At the ML-r2SCAN meta-GGA level, monoclinic Sr4Mn3CuAs4Pd8 (#8) shows a Poisson ratio (ν) of 0.344.